1. RuFe4B2P [I4/mcm], interchange of one Fe atom and one Ru atom, charge: 0: ML-r2SCAN meta-GGA formation energy of a close antisite pair 0.01 eV
2. Pt2InP [P-4m2], interchange of one P atom and one Pt atom, charge: 0: ML-r2SCAN meta-GGA formation energy of a close antisite pair 2.27 eV